These calculated values have been blurred a little, so none is exact.

The complex binding energy (neutral pair from neutral constituents, energy cost of separating the pair) for a vacancy of Ca next to a vacancy of F in CaF2 (Fm-3m) (remark: the host may rearrange around v_Ca(0)), according to approximate HSE, is about 7.41 eV.
For Ba on Hf's site next to Ti on Hf's site in monoclinic HfO2 (P21/c) (remark: the host may rearrange around Ba_Hf–Ti_Hf(0); the host may rearrange around Ba_Hf(0)), the approximate HSE complex binding energy (neutral pair from neutral constituents, energy cost of separating the pair) is 0.69 eV.
Within the approximate HSE approximation, the complex binding energy (neutral pair from neutral constituents, energy cost of separating the pair) for the Sr_Zr-Sr_Zr complex in m-ZrO2 (remark: the host may rearrange around Sr_Zr–Sr_Zr(0); the host may rearrange around Sr_Zr(0)) takes the value about 2.0 eV.
Approximate HSE puts the complex binding energy (neutral pair from neutral constituents, energy cost of separating the pair) for Cl on C's site next to P on C's site in 4H-SiC (P63mc) at 0.26 eV.
The approximate HSE complex binding energy (neutral pair from neutral constituents, energy cost of separating the pair) for the Al_Si-N_O complex in Si2N2O (Cmc21) is about 0.06 eV.
When the B_Al-Hf_Al complex in w-AlN is treated with approximate HSE, the complex binding energy (neutral pair from neutral constituents, energy cost of separating the pair) is 0.26 eV.
Entry for the Al_Ga-P_N complex in wurtzite GaN: approximate HSE complex binding energy (neutral pair from neutral constituents, energy cost of separating the pair) = -0.19 eV.
Approximate HSE puts the complex binding energy (neutral pair from neutral constituents, energy cost of separating the pair) for the Ca_Al-Cl_O complex in α-Al2O3 at about 8.44 eV.
